At the ML-hybrid DFT (HSE06) level, MnV2O4F2 in P42/mnm shows an electronic permittivity of 4.68.

At the ML-DFT (r2SCAN) level, InO4Ta in P21/c shows an electronic permittivity of 4.87.

At the ML-DFT (r2SCAN) level, As2BaO4 in P21/c shows an electronic permittivity of 3.53.

According to ML-hybrid DFT (HSE06), AlO3W in R-3 has an electronic permittivity of 5.10.

According to ML-HSE06, on the structure from optB88-vdW, ordered Sn0.75Ge0.25S in I41/acd has an electronic permittivity in HSE06 of 14.3.

According to ML-DFT (r2SCAN), Al2Hf4N10WZn in P-1 has an electronic permittivity of 7.63.

At the ML-hybrid DFT (HSE06) level, MgO6W2 in P21/c shows an electronic permittivity of 6.86.

At the ML-r2SCANh level, GaMnNd3S7 in P63 shows an electronic permittivity of 6.46.

According to ML-hybrid DFT (HSE06), Li2BiSbO6 in P2221 has an electronic permittivity of 3.98.

At the ML-hybrid DFT (HSE06) level, Al2MgO6V in P-1 shows an electronic permittivity of 3.68.

At the ML-DFT (r2SCAN) level, Bi2Sn2Te5 in P-3m1 shows an electronic permittivity of 31.2.

At the ML-DFT (r2SCAN) level, As4GaMg2Na5 in I-42m shows an electronic permittivity by r2SCAN of 7.34.

At the ML-r2SCAN and r2SCAN+rVV10 level, Eu2Se4Si in P21/m shows an electronic permittivity of 6.47.

At the ML-DFT (r2SCAN) level, O25P12 in Pmn21 shows an electronic permittivity of 2.72.

According to ML-DFT (r2SCAN), HfNa3O12Si3V in Cc has an electronic permittivity by r2SCAN of 3.07.

At the ML-DFT (r2SCAN) level, LiCd4In4Ag3Se12 in R32 shows an electronic permittivity by r2SCAN of 6.98.

According to ML-hybrid DFT (HSE06), CuGdNbO6Ti in R3 has an electronic permittivity of 6.12.

At the ML-DFT (r2SCAN) level, Lu2O6SiSr in R-3 shows an electronic permittivity of 3.60.

According to ML-DFT (r2SCAN), F2Pb in Pnma has an electronic permittivity of 3.53.

According to ML-HSEsol, Cd8Te4SeS3 in I-42m has an electronic permittivity of 6.38.

According to ML-hybrid DFT (HSE06), Ba3N2OZn in P4/mmm has an electronic permittivity of 5.11.

At the ML-r2SCAN+U and HSE06 level, Be2MoO6Si in P1 shows an electronic permittivity of 4.11.

At the ML-hybrid DFT (HSE06) level, InMnNd3S7 in P63 shows an electronic permittivity of 6.46.

At the ML-DFT (r2SCAN) level, Au6K4S5 in P-62c shows an electronic permittivity by r2SCAN of 5.06.

According to ML-HSE06, on the structure from r2SCAN, CH7N7O4 in Pc has an electronic permittivity in HSE06 of 2.57.

At the ML-DFT (r2SCAN) level, LiSr4(BO3)3 in Ama2 shows an electronic permittivity of 2.99.

At the ML-DFT (r2SCAN) level, Ga4P4SZn in R3m shows an electronic permittivity of 8.5.

At the ML-DFT (r2SCAN) level, Li8O6Pu in R-3 shows an electronic permittivity of 3.36.

According to ML-PBE0, Ca2F15Li2Rh2Sn in P-1 has an electronic permittivity of 2.27.

At the ML-DFT (r2SCAN) level, AlLiMgSe3 in P21 shows an electronic permittivity of 4.37.

At the ML-hybrid DFT (HSE06) level, ErOF in R-3m shows an electronic permittivity of 3.13.

According to ML-DFT (r2SCAN), Li2O3Zr in Pnma has an electronic permittivity by r2SCAN of 3.78.